a MgGa₂/AlN(0001̄) stack was studied in ML-r2SCAN with HSE06 band edges (remark: this method failed a lab check), where its electron Schottky barrier equals 1.6 eV.
Ra₂LaMoO₆ (space group C2/m) was studied in ML-HSE06, where its predicted E_gap equals 1.3 eV.
a HfRh/BeTe(001) stack was studied in ML-r2SCAN, where its specific interface energy γi equals 0.6 J m⁻².
Within ML-r2SCAN+rVV10, tetragonal Hf₃Ge(100)/tetragonal AlGaAs₂(001) [zincblende (100)] (remark: this method failed a lab check) is found to have a W_sep of 2.6 J m⁻².
β-AlGaO3/β-Al0.75Ga1.25O3 on β-Ga2O3(001) was studied in an ML model of a dielectric-dependent hybrid + spin-orbit coupling (remark: this method failed a lab check), where its ΔEc (β-Al₀.₇₅Ga₁.₂₅O₃ relative to β-AlGaO₃) equals -0.3 eV.
Within ML-r2SCAN, Mg₃Cu₂Ga₄ (space group C2/m) is found to have a shear modulus μ of 32 GPa.
Hg₂CdTe₂Se (space group P4̄m2) was studied in ML-r2SCAN+rVV10, where its shear modulus μ equals 13 GPa.
Within ML-r2SCAN, the (001) surface of TaCo2Ru (space group P4/mmm) is found to have a γ_surf of 2.8 J m⁻².
Within ML-r2SCAN with HSE06 band edges, the H interstitial in Ba₄Sb₆O₁₉ (space group I23) (remark: further charges may be stable) is found to have an E(+/0) - E_VBM of 2.7 eV.
A (101̄4) slab of HgIn₄Sb₄Te (space group R3m) was studied in an ML model of the study of adsorption in HSE06 (starting from r2SCAN's structures), where its E_ads of CO (HSE06) equals -0.2 eV.
Within ML-r2SCAN, a neutral Fe vacancy in MoFe2Y4 (space group Immm) (Fe-rich) is found to have an E_f of 0.8 eV.
Within ML-GW (G0W0 from r2SCAN), CaHg₂Se₃ (space group Cc) is found to have a predicted E_gap of 1.5 eV.
Within ML-r2SCAN, Be₈Nb₃AlP₄N₁₆ (space group P1̄) is found to have a hole effective mass mp* of 1.8 m_0.
amorphous Hf70B19P11 was studied in ML-r2SCAN (remark: a learned potential made the glass), where its density equals 12.5 g cm⁻³.
Within ML-r2SCAN, Ca2Nb2O7 (space group P21) is found to have a hole effective mass mp* of 6 m_0.
amorphous tin tungsten oxide (W/(Sn+W) = 0.25) was studied in ML-r2SCAN+rVV10 (remark: a learned potential made the glass), where its formation energy equals -1.9 eV/atom.
amorphous ZrO₂ covered by largely disordered NiTa was studied in ML-r2SCAN (remark: a learned potential made the glass; this method failed a lab check), where its effective workfunction Φ_eff equals 3.8 eV.
Hf₆IrMg₂ (space group P6̄2m) was studied in ML-r2SCAN, where its compression modulus equals 102 GPa.
Within ML-r2SCAN, a (011̄2) slab of LaPt₂Zn (space group R3̄m) is found to have a vacuum work function of 3.6 eV.
amorphous SiLaON (25.7 at.% Si, 12.6 at.% La, 44.4 at.% O and 17.3 at.% N) was studied in an ML model of a learned potential, where its density equals 4.1 g cm⁻³.
Within ML-r2SCAN+U and PBEsol+U, SrZnNiO3 (space group P21/m) is found to have a low-frequency dielectric constant of 14.
amorphous La43S53Te4 was studied in ML-r2SCAN (remark: a learned potential made the glass), where its low-frequency dielectric constant equals 24.
La₂PdPtO₆ (space group C2/m) was studied in ML-HSE06, where its predicted E_gap equals 2.3 eV.
Mn₂₆SnTe₂₇ (space group F4̄3m) was studied in ML-r2SCAN, where its ε_elec from r2SCAN equals 7.7.
Within ML-r2SCAN+rVV10, ScAlP (space group Pnma) is found to have a plasma frequency of 3.5 eV.
Within ML-r2SCAN, SrLaTi₃Si₄ (space group Immm) is found to have a compression modulus of 86 GPa.
Within ML-r2SCAN, Ni-Co-Zn glass (18 at.% Co and 12 at.% Zn, balance Ni) (remark: a learned potential made the glass) is found to have a formation energy of 0.1 eV/atom.
amorphous indium aluminum germanium oxide (Al/(In+Al+Ge) = 0.3, Ge/(In+Al+Ge) = 0.15) was studied in ML-r2SCAN (remark: a learned potential made the glass), where its low-frequency dielectric constant equals 13.
Be₄AlC₂HS (space group P6₃mc) was studied in ML-HSE06, where its electronic part of the relative permittivity (εel) equals 6.2.
Within ML-r2SCAN, a V₃Pd/AlN(0001̄) stack is found to have a specific interface energy γi of 2.3 J m⁻².
Within ML-r2SCAN+U, LiSr₃₉Cu₁₅ThO₆₄ (space group P1) is found to have an E_f of -2.4 eV/atom.
Within ML-r2SCAN+rVV10, HfSi₃Ge₆PtS₂₂ (space group P2₁/c) is found to have an E_f of -0.6 eV/atom.